Neural-network predictions for real and hypothetical materials (not calculations).

Pt2GeO6 (P4_2/mnm) | ML-r²SCAN | estimated least direct gap with spin-orbit coupling: 0.77 eV
MgZrO3 (R3c) | ML-GW (G₀W₀@r²SCAN) | estimated least direct gap with spin-orbit coupling: 7.30 eV
BaAl2Se2S2 (Cccm) | ML-r²SCAN+rVV10 | estimated least direct gap with spin-orbit coupling: 3.78 eV
GdBi3O4Cl4 (Pmm2) | ML-HSE06 | estimated least direct gap with spin-orbit coupling: 3.52 eV
AgBiH2Pb2Cl6 (P2_1/m) | ML-r²SCAN+rVV10 | estimated least direct gap with spin-orbit coupling: 2.03 eV
RaCa2(AsO4)2 (R-3) | ML-HSE06 | estimated least direct gap with spin-orbit coupling: 5.95 eV
Cs8Ca7I14Cl3F7 (P2_1) | ML-HSE06 | estimated least direct gap with spin-orbit coupling: 4.24 eV
Cs2CdI2Cl2 (Ama2) | ML-r²SCAN+rVV10 | estimated least direct gap with spin-orbit coupling: 3.68 eV
CaTi2SnO6 (Pmc2_1) | ML-HSE06 | estimated least direct gap with spin-orbit coupling: 2.53 eV
Pb(HF)2(PF6)2 (P-1) | ML-HSE06 | estimated least direct gap with spin-orbit coupling: 7.84 eV
K2ThMnTe4 (C222_1) | ML-r²SCAN+rVV10 | estimated least direct gap with spin-orbit coupling: 1.33 eV
LiIn2Se3I (P2_1) | ML-HSE06 | estimated least direct gap with spin-orbit coupling: 2.35 eV
Na3Lu3PaF17 (I4/mmm) | ML-HSE06 | estimated least direct gap with spin-orbit coupling: 6.17 eV
Cs2TiTe2Se (P-1) | ML-HSE06 | estimated least direct gap with spin-orbit coupling: 1.74 eV
K2Ag2TeSe (P4mm) | ML-r²SCAN+rVV10 | estimated least direct gap with spin-orbit coupling: 0.87 eV
Pd2V2O7 (C2/c) | ML-r²SCAN | estimated least direct gap with spin-orbit coupling: 1.12 eV
C18H32V8O6PtS4 (P-1) | ML-HSE06 | estimated least direct gap with spin-orbit coupling: 2.09 eV
CsRb3Cl4 (Cmmm) | ML-HSE06 | estimated least direct gap with spin-orbit coupling: 6.14 eV
Ta3BrCl2O6 (P1) | ML-HSE06 | estimated least direct gap with spin-orbit coupling: 3.52 eV
TbBrF2 (P21/m) | ML-HSE06 (remark: 4f levels left out) | estimated least direct gap with spin-orbit coupling: 5.62 eV
Cd(OH)Cl (P2/m) | ML-r²SCAN | estimated least direct gap with spin-orbit coupling: 2.95 eV
MnZnCdS3 (P2_1/c) | ML-HSE06 | estimated least direct gap with spin-orbit coupling: 2.76 eV
Ga12SbAs2P9 (P31m) | ML-HSE06 | estimated least direct gap with spin-orbit coupling: 1.22 eV
Zr2Rh2AuBi (I-42d) | ML-r²SCAN | estimated least direct gap with spin-orbit coupling: 0.75 eV